ML-r²SCAN+rVV10 predicts that CuPd(110) in contact with SrMoO3(110) (remark: this method failed a lab check) has a work of interfacial separation per unit area of 1.8 J/m².
ML-r²SCAN+rVV10 gives Ni(111) on Mo2N(101) (anti-anatase structure) (remark: this method failed a lab check) a work of interfacial separation per unit area of 3.7 J/m².
ML-r²SCAN+rVV10 gives Os(0001) in contact with LaScO3(010) (remark: this method failed a lab check) a work of interfacial separation per unit area of 1.4 J/m².
ML-r²SCAN+rVV10 gives Pb(001) in contact with Ti2N(111) (remark: this method failed a lab check) a work of interfacial separation per unit area of 1.5 J/m².